Estimates from a network trained on simulations for real and hypothetical materials (not first-principles results).

PtGe2/AlP(001) interface / ML-r²SCAN / interface energy per unit area 0.77 J/m²
ErSi/InAlAs2(110) interface / ML-r²SCAN / interface energy per unit area -0.12 J/m²
MgY/InAlAs2(001) interface / ML-r²SCAN / interface energy per unit area -1.69 J/m²
YAu/InAlP2(001) interface / ML-r²SCAN / interface energy per unit area -0.62 J/m²
CoSn2/AlGaSb2(001) interface / ML-r²SCAN / interface energy per unit area 0.59 J/m²
ScPt2/Ga2AsP(001) interface / ML-r²SCAN / interface energy per unit area 0.56 J/m²
PtSn4/SiGe(001) interface / ML-r²SCAN / interface energy per unit area 0.67 J/m²
RuAl/c-BN(110) interface / ML-r²SCAN / interface energy per unit area 3.82 J/m²
ZrGe2 on InGaAs2(110) / ML-r²SCAN / interface energy per unit area 0.48 J/m²
Ti4P3/InAs(001) interface / ML-r²SCAN / interface energy per unit area 0.73 J/m²
PdSi/H-terminated diamond(110) interface / ML-r²SCAN / interface energy per unit area 0.35 J/m²
AuAl2/AlGaN2(000-1) interface / ML-r²SCAN / interface energy per unit area 1.18 J/m²
RuO2/Si(111) interface / ML-r²SCAN / interface energy per unit area -5.33 J/m²
ScAl3/InAs(001) interface / ML-r²SCAN / interface energy per unit area 0.39 J/m²
TiCr2/AlSb(110) interface / ML-r²SCAN / interface energy per unit area 0.69 J/m²
YRh5/Si(110) interface / ML-r²SCAN / interface energy per unit area -3.32 J/m²
RuB2 on SiGe(001) / ML-r²SCAN / interface energy per unit area 1.27 J/m²
V3Sb/InP(001) interface / ML-r²SCAN / interface energy per unit area 0.28 J/m²
VZn3/Si(110) interface, with In segregated at the interface / ML-r²SCAN / interface energy per unit area 0.92 J/m²
Y3Si5/AlN(000-1) interface / ML-r²SCAN / interface energy per unit area 1.40 J/m²
CaGe2/BP(110) interface / ML-r²SCAN / interface energy per unit area 0.91 J/m²
Nb5Si3/SiGe(110) interface / ML-r²SCAN / interface energy per unit area 1.38 J/m²
TaNi2/ZnO(000-1) interface / ML-r²SCAN / interface energy per unit area -0.35 J/m²
MoN/BAs(001) interface / ML-r²SCAN / interface energy per unit area -2.52 J/m²